Machine-learning estimates, not calculations

Compound & Method & Remark & Result \\
\hline
cubic LaTe(100) grown on cubic MgAu(110) & estimated r2SCAN+rVV10 & - & work of separation per unit area 1.28 J/m² \\
V-ended V$_2$AlC(0001) (211 MAX structure) covered by Pd(001) & estimated r2SCAN+rVV10 & this method has passed no lab check, and failed one on pairs that react & interface separation energy 5.22 J/m² \\
I4/mmm TiH2(101) on I41/amd SrCu2O2(100) & estimated r2SCAN+rVV10 & this method failed a lab check: work of separation & work of separation per unit area 1.18 J/m² \\
RbLaS2(10-14) deposited on KSmS2(10-14) & estimated r2SCAN+rVV10 & - & work of separation per unit area 0.97 J/m² \\
cubic Cu$_3$NbS$_4$(110) grown on cubic ScPtSb(110) & estimated r2SCAN+rVV10 & - & work of separation per unit area 1.16 J/m² \\
I4/mmm TaNi2(001) on P212121 Ag2SiO3(001) & estimated r2SCAN+rVV10 & this method failed a lab check: work of separation & work of separation per unit area 2.93 J/m² \\
cubic YPt$_3$(111) grown on β-Mo$_2$N(001) & estimated r2SCAN+rVV10 & - & work of separation per unit area 3.3 J/m² \\
CeO$_2$(110) (fluorite structure) covered by Fe(110) & estimated r2SCAN+rVV10 & this method failed a lab check: a work of adhesion's change between two substrates & interface separation energy 1.88 J/m² \\